{"compound": "SrMg2Si2", "space_group": "P21/m", "method": "ML-r2SCAN", "predicted bandgap energy [eV]": 0.00}